Estimated by a model fitted to DFT

Within ML-estimated HSE, I on Si's site next to vanadium (V, which isn't a vacancy) on Si's site in 4H-SiC (P63mc) (remark: shallow levels aren't counted) is found to have an E_CBM - E(0/+1) of 1.34 eV. The nearest-neighbour configuration of Sc at a site normally held by Hf and an interstitial F atom in HfO2 (Pca21) was studied in estimated HSE06, where its complex binding energy for total charge 0 equals 0.97 eV. Lu on Al's site next to Sb on Al's site in theta-Al2O3 (C2/m) was studied in surrogate HSE06, where its binding energy (positive if they attract) (Fermi level at mid-gap) equals 0.08 eV. Interstitially diffusing Cr with charge 0 in diamond was studied in estimated HSE06, where its energy barrier for diffusion (excluding formation) equals 2.92 eV.